Machine-learning estimates, not calculations

[ML-predicted HSE06] wurtzite AlN, vacancy on the N sublattice in the first coordination shell of a single N vacancy (remark: shallow levels aren't counted): transition level below conduction band (-1/-2) = 0.54 eV
[surrogate HSE06] 4H-SiC, Al_Si-Cr_i pair (remark: shallow levels aren't counted): +1/0 transition level relative to the CBM (downward) = 1.56 eV